Machine-learning estimates, not calculations

Within ML-predicted HSE06 hybrid DFT, the Na interstitial paired with Co incorporated on the C sublattice in 4H-silicon carbide is found to have a binding energy (positive if they attract) (Fermi level at mid-gap) of 0.8 eV.